Estimates for ideal, clean interfaces

With ML-r2SCAN+rVV10, we obtain for a film of MoO2(101) (P42/mnm) on WC(10-11) (P-6m2) a work of separation per unit area of 3.79 J/m².
With ML-r2SCAN+rVV10, we obtain for Y(0001) on top of W-terminated tungsten carbide-type WC(0001) (remark: this method has passed no lab check, and failed one on pairs that react) an interface separation energy of 3.22 J/m².
Calculations on a film of MnGa(001) (P4/mmm) on Ge2ON2(100) (Cmc21) with ML-r2SCAN+rVV10 (remark: this method failed a lab check: work of separation) yield a work of separation per unit area of 2.89 J/m².
Calculations on a film of MgAg(100) (Pm-3m) on Nb(111) (Im-3m) with ML-r2SCAN+rVV10 yield a work of separation per unit area of 2.8 J/m².
Calculations on a film of MgAu(110) (Pm-3m) on Ba2ZrO4(001) (I4/mmm) with ML-r2SCAN+rVV10 (remark: this method failed a lab check: work of separation) yield a work of separation per unit area of 0.78 J/m².
With ML-r2SCAN+rVV10, we obtain for a film of Y2C3(110) (I-43d) on V(110) (Im-3m) a work of separation per unit area of 4.08 J/m².
With ML-r2SCAN+rVV10, we obtain for a film of Ru(0001) (P63/mmc) on CaAgAs(10-10) (P-62m) (remark: this method failed a lab check: work of separation) a work of separation per unit area of 2.86 J/m².
With ML-r2SCAN+rVV10, we obtain for a film of NaMgAs(101) (P4/nmm) on Zn2SnO4(001) (Imma) [spinel (100)] a work of separation per unit area of 1.74 J/m².
Calculations on a film of VTc(111) (Pm-3m) on ZrSi2(001) (Cmcm) with ML-r2SCAN+rVV10 yield a work of separation per unit area of 4.35 J/m².
With ML-r2SCAN+rVV10, we obtain for a film of Ir(111) (Fm-3m) on ScB12(100) (Fm-3m) a work of separation per unit area of 4.75 J/m².
Calculations on a film of V2C(110) (Pbcn) on Co2MnGa(110) (Fm-3m) with ML-r2SCAN+rVV10 yield a work of separation per unit area of 4.51 J/m².
Calculations on P63/mmc Ti2AlC(0001) on Pmmn Ag3Sn(100) with ML-r2SCAN+rVV10 yield a work of separation per unit area of 3.57 J/m².
With ML-r2SCAN+rVV10, we obtain for a film of PbO(100) (Pbcm) on Si2N2O(100) (Cmc21) a work of separation per unit area of 0.72 J/m².
Calculations on Fm-3m LaTe(100) on I4/mcm Mo2B(101) with ML-r2SCAN+rVV10 yield a work of separation per unit area of 2.34 J/m².
Calculations on P6/mmm LaZn5(0001) on Fm-3m Ag(100) with ML-r2SCAN+rVV10 yield a work of separation per unit area of 2.31 J/m².
With ML-r2SCAN+rVV10, we obtain for a film of ZrTe(11-20) (P-6m2) on YSi2(103) (I41/amd) a work of separation per unit area of 1.54 J/m².
With ML-r2SCAN+rVV10, we obtain for a film of Na(110) (Im-3m) on TiB(001) (Pnma) a work of separation per unit area of 1.21 J/m².
Calculations on I4/mmm Pt2Si(100) on Fd-3m MgAl2O4(110) with ML-r2SCAN+rVV10 (remark: this method failed a lab check: work of separation) yield a work of separation per unit area of 1.24 J/m².
With ML-r2SCAN+rVV10, we obtain for a film of Pd(110) (Fm-3m) on MoP2(111) (Cmc21) a work of separation per unit area of 3.65 J/m².
Calculations on P63/mmc Tc(0001) on Cc Cu2GeS3(010) with ML-r2SCAN+rVV10 (remark: this method failed a lab check: work of separation) yield a work of separation per unit area of 2.78 J/m².
Calculations on Rh(001) on top of C40-type TaSi2(0001) with ML-r2SCAN+rVV10 (remark: this method has passed no lab check, and failed one on pairs that react) yield an interface separation energy of 5.5 J/m².
With ML-r2SCAN+rVV10, we obtain for P42/mnm IrO2(101) on Fm-3m Co2FeAl(111) a work of separation per unit area of 3.65 J/m².
With ML-r2SCAN+rVV10, we obtain for Ru(0001) on BN(110) (zinc blende structure) (remark: this method failed its lab check) an interface separation energy of 2.07 J/m².
With ML-r2SCAN+rVV10, we obtain for Pnnm Zr2Se(010) on Pnma SrCaSi(100) (remark: this method failed a lab check: work of separation) a work of separation per unit area of 1.36 J/m².